Approximate values from a learned model for materials that may not exist (not first-principles results)

formula; space group; theory; hole effective mass [m₀]
Ca₃UO₂(PtO₃)₄; C2/c; ML-r2SCAN; 2.78